Machine-learning estimates, not calculations

tetragonal CuMnAs(001) grown on monoclinic PbTi3O7(001) by surrogate r2SCAN+rVV10 (remark: this method failed a lab check: work of separation) -> work of separation (WoS) 1.2 J/m2
cubic VTc(111) grown on hexagonal AlTi4N3(0001) by surrogate r2SCAN+rVV10 -> work of separation (WoS) 4.7 J/m2
cubic ScPd3(100) grown on tetragonal MoB(001) by surrogate r2SCAN+rVV10 -> work of separation (WoS) 3.8 J/m2
tetragonal Ti5Si4(001) grown on cubic BaSnO3(100) by surrogate r2SCAN+rVV10 (remark: this method failed a lab check: work of separation) -> work of separation (WoS) 2.8 J/m2
orthorhombic YScO3(100) grown on orthorhombic LaGaO3(100) by surrogate r2SCAN+rVV10 -> work of separation (WoS) 3.1 J/m2
tetragonal Nb5Te4(110) grown on cubic Cu(110) by surrogate r2SCAN+rVV10 -> work of separation (WoS) 1.6 J/m2
hexagonal AlN(10-10) grown on orthorhombic SrCO3(001) by surrogate r2SCAN+rVV10 -> work of separation (WoS) 2.1 J/m2
cubic RuAl(110) grown on cubic FeCo(110) by surrogate r2SCAN+rVV10 -> work of separation (WoS) 4.2 J/m2